Crystal & Symmetry & Theory & Elastic constant C$_{13}$ [GPa] \\
\hline
tetragonal Ge1 In2 La1 Pt1 & I4mm & ML-r²SCAN & 66 \\
trigonal Au2 Pd1 & P$\bar{3}$m1 & ML-r²SCAN & 134 \\